Surrogate-model predictions

Calculations on a Fe atom occupying a Hf site paired with interstitial N in baddeleyite-type HfO2 with estimated HSE06 (remark: shallow levels aren't counted) yield a ε(0/-1) − E_V of 2.74 eV.
Calculations on a complex of hafnium at a gallium site and a zirconium atom occupying a gallium site in wurtzite GaN with ML-estimated HSE06 yield a charge-conserving binding energy for Hf_Ga(+1) + Zr_Ga(+1) + e⁻ → Hf_Ga–Zr_Ga(+1) of -0.19 eV.
With ML-predicted r2SCAN, we obtain for C-site Nb with an adjacent C vacancy [+4] in SiC (F-43m) (3C) a migration barrier of 4.87 eV.
With ML-estimated HSE06, we obtain for a nearest-neighbor pair of Zn on the Al site and P at an Al site in θ-Al2O3 a defect-pair binding energy for P_Al(-2) + Zn_Al(-1) → P_Al–Zn_Al(-3) of -0.58 eV.